We used a machine-learned model to estimate what the named method would give for every value below; these are not calculations or measurements. Some random noise has been added.

Checked the estimated r2SCAN meta-GGA best-site segregation energy (interface minus semiconductor interior) for one Mg atom in place of a host Si atom located at the silicon(100)/PtZn boundary (remark: an idealized interface) and got -3.75 eV.
When the Bi-on-Si substitution in the interfacial region of YRh<sub>5</sub>/silicon(110) (remark: an idealized interface) is treated with estimated r2SCAN meta-GGA, the segregation energy is -1.37 eV.
Method: estimated r2SCAN meta-GGA; property: segregation energy (negative when the best interface site is more stable than a site inside the semiconductor); structure: the Fe_i defect at the AuZn/silicon(110) interface (remark: an idealized interface); value: about -1.61 eV.
[estimated r2SCAN meta-GGA] The interface segregation energy (lowest-energy interface site minus semiconductor bulk site) for one N atom in an interstitial position at the junction of ytterbium (fcc) and silicon(110) (remark: an idealized interface) is about -2.5 eV.
In estimated r2SCAN meta-GGA, the segregation energy (final minus initial energy as the dopant leaves the semiconductor interior for the best interface site) associated with one Nb atom in an interstitial position at the SiGe<sub>3</sub>(001) face beneath a layer of a-ZrO<sub>1.71</sub>N<sub>0.19</sub> (remark: an idealized interface; a learned potential made the glass) is -3.6 eV.
In this work, the segregation energy (final minus initial energy as the dopant leaves the semiconductor interior for the best interface site) for an interstitial vanadium atom at the interface between YZn<sub>3</sub> and silicon(110) (remark: an idealized interface) at the estimated r2SCAN meta-GGA level is -1.63 eV.
Evaluating the interfacial dopant segregation energy for the Cr_i defect at the interface that silicon(100) forms with a-Sn<sub>0.6</sub>Zn<sub>0.4</sub>O<sub>1.6</sub> (remark: an idealized interface; a learned potential made the glass) with estimated r2SCAN meta-GGA gives -0.32 eV.
For the segregation energy (energy change on moving the dopant from inside the semiconductor to its most stable interface site) of an extra Pt atom between lattice sites at the plane of contact between platinum digermanide and germanium(111) (remark: an idealized interface), estimated r2SCAN meta-GGA yields -1.8 eV.
We consider a single Pt interstitial placed at the a-Al<sub>0.8</sub>Y<sub>0.2</sub>O<sub>1.5</sub>-on-germanium(100) interface (remark: an idealized interface; a learned potential made the glass), for which the estimated r2SCAN meta-GGA segregation energy (energy change on moving the dopant from inside the semiconductor to its most stable interface site) is -1.0 eV.
With exchange and correlation described by estimated r2SCAN meta-GGA, the segregation energy per dopant atom for the As_Si substitutional defect in the interfacial region of gadolinium disilicide (ThSi2 type)/silicon(100) (remark: an idealized interface) is about -1.5 eV.
For the interface segregation energy (lowest-energy interface site minus semiconductor bulk site) for the molybdenum/silicon(111) interface with the Be_Si substitutional defect (remark: an idealized interface), the estimated r2SCAN meta-GGA value is about -1.7 eV.
For the best-site segregation energy of an interstitial Li atom at the plane of contact between niobium-tin and silicon(100) (remark: an idealized interface), estimated r2SCAN meta-GGA yields -0.9 eV.
The dopant segregation energy (positive if the dopant prefers the semiconductor interior to every interface site) for the C_i defect at the interface between barium monogermanide and silicon(111) (remark: an idealized interface), according to estimated r2SCAN meta-GGA, is -1.73 eV.
The estimated r2SCAN meta-GGA value of the segregation energy per dopant atom for the aluminum/silicon(110) interface with N at a site normally held by Si (remark: an idealized interface) is about -2.6 eV.
With exchange and correlation described by estimated r2SCAN meta-GGA, the interface segregation energy (lowest-energy interface site minus semiconductor bulk site) for an interstitial Au atom located at the germanium(100)/osmium (hcp) boundary (remark: an idealized interface) is -2.5 eV.
